Approximate values: calculated results with some random noise added.

Applied to Si on Hf's site next to interstitial N in monoclinic HfO2 (P21/c) (remark: N_i can rearrange into a lower defect), approximate PBE0 gives the pairing energy (Si_Hf^0 + N_i^2+ ⇌ (Si_Hf-N_i)^2+, positive if bound) as about 2.14 eV.
The predicted pairing energy (Sn_C^0 + Sn_C^0 + 2 h⁺ ⇌ (Sn_C-Sn_C)^2+, positive if bound) for Sn at a substitutional site next to Sn at a substitutional site (SnC–SnC) in cubic diamond (C) (remark: Sn_C–Sn_C(+2) may not be converged), using approximate HSE06, is about -1.4 eV.
The approximate r2SCAN value of the pairing energy (Ca_Al^1- + Zr_Al^1+ ⇌ (Ca_Al-Zr_Al)^0, positive if bound) for Zr replacing Al next to Ca replacing Al (ZrAl–CaAl) in corundum (Al2O3) is about 0.47 eV.
Question: For Sn replacing In next to C replacing P (SnIn–CP) in zinc blende InP, what is the pairing energy (EF at the VBM, positive if bound) in approximate HSE06? Answer: 0.43 eV.
For Na on Ca's site next to Na on Ca's site in CaF2 (Fm-3m), the approximate r2SCAN pairing energy (Na_Ca^0 + Na_Ca^0 ⇌ (Na_Ca-Na_Ca)^0, positive if bound) is about 0.6 eV.
Within approximate HSE06, the pairing energy (F_O^1+ + F_O^1+ ⇌ (F_O-F_O)^2+, positive if bound) for F on O's site next to F on O's site in rutile GeO2 (P42/mnm) comes to -0.1 eV.
